1. Mn$_{3}$Mo$_{3}$Pd$_{4}$Pt$_{2}$ in P4/mmm: ML-r²SCAN imaginary part of the dielectric function at 633 nm 31.4
2. Ag$_{4}$Ba$_{2}$Ga$_{3}$Ge in P$\bar{4}$m2: ML-r²SCAN imaginary part of the dielectric function at 633 nm 14.7
3. Hf$_{2}$La$_{5}$Ni in Pbam: ML-r²SCAN imaginary part of the dielectric function at 633 nm 24.0
4. Cr$_{2}$Ga$_{9}$Lu$_{3}$Ru$_{2}$Sn$_{2}$ in P1: ML-r²SCAN imaginary part of the dielectric function at 633 nm 26.3
5. Al$_{5}$NiU in P4/mmm: ML-r²SCAN imaginary part of the dielectric function at 633 nm 23.3
6. CCoPr$_{2}$ in Cmcm: ML-r²SCAN imaginary part of the dielectric function at 633 nm 20.2
7. Ca$_{2}$GaPt$_{4}$Si$_{3}$ in P$\bar{4}$m2: ML-r²SCAN imaginary part of the dielectric function at 633 nm 12.8
8. Se8PdZn2 in C2/m: ML-r²SCAN imaginary part of the dielectric function at 633 nm 14.1
9. UV2Sn2 in I4/mmm: ML-r²SCAN imaginary part of the dielectric function at 633 nm 20.2
10. PtSbV$_{6}$ in Pm$\bar{3}$: ML-r²SCAN imaginary part of the dielectric function at 633 nm 35.8
11. Co$_{4}$Mg in I4/mmm: ML-r²SCAN imaginary part of the dielectric function at 633 nm 18.4
12. Ba$_{3}$Si$_{5}$ in P$\bar{6}$2m: ML-r²SCAN imaginary part of the dielectric function at 633 nm 9.8
13. SbSc$_{4}$Se$_{2}$Si in P2/m: ML-r²SCAN imaginary part of the dielectric function at 633 nm 12.9
14. La$_{2}$Mg$_{3}$Sn$_{2}$ in P$\bar{6}$2m: ML-r²SCAN imaginary part of the dielectric function at 633 nm 26.2
15. CoGe$_{4}$Ni$_{2}$Y$_{4}$ in C2/m: ML-r²SCAN imaginary part of the dielectric function at 633 nm 16.0
16. YMgGe2 in Pnma: ML-r²SCAN imaginary part of the dielectric function at 633 nm 18.6
17. Au$_{6}$Cu$_{3}$Ga$_{3}$HfMg$_{2}$ in P4mm: ML-r²SCAN imaginary part of the dielectric function at 633 nm 18.9
18. GaMn$_{7}$Sr$_{8}$ in R$\bar{3}$m: ML-r²SCAN imaginary part of the dielectric function at 633 nm 10.3
19. NiPdGe in F-43m: ML-r²SCAN imaginary part of the dielectric function at 633 nm 14.7
20. Hf$_{3}$NNb in Pm$\bar{3}$m: ML-r²SCAN imaginary part of the dielectric function at 633 nm 20.2
21. Sc3IrAl3Ge2 in P-62m: ML-r²SCAN imaginary part of the dielectric function at 633 nm 19.5
22. B$_{12}$GdLa in P4/mmm: ML-r²SCAN imaginary part of the dielectric function at 633 nm 1.9
23. Zr4IrCu3 in R-3m: ML-r²SCAN imaginary part of the dielectric function at 633 nm 14.9
24. InSnTe$_{2}$ in R$\bar{3}$m: ML-r²SCAN imaginary part of the dielectric function at 633 nm 39.9
25. AuCuRh$_{2}$Sc$_{4}$ in R$\bar{3}$m: ML-r²SCAN imaginary part of the dielectric function at 633 nm 7.1
26. V4ZnInC2 in P-6m2: ML-r²SCAN imaginary part of the dielectric function at 633 nm 22.5
27. BFe$_{2}$Mn in Pnma: ML-r²SCAN imaginary part of the dielectric function at 633 nm 24.9
28. IrInP6 in C2/m: ML-r²SCAN imaginary part of the dielectric function at 633 nm 9.7
29. InLa$_{3}$Ru in P6$_{3}$/mmc: ML-r²SCAN imaginary part of the dielectric function at 633 nm 21.5
30. O$_{3}$SbZr$_{4}$ in P6$_{3}$/mmc: ML-r²SCAN imaginary part of the dielectric function at 633 nm 21.3
31. Y8Mn3Ru3Pt18 in P3m1: ML-r²SCAN imaginary part of the dielectric function at 633 nm 24.0
32. Ca4Cu10In3 in Cmce: ML-r²SCAN imaginary part of the dielectric function at 633 nm 11.7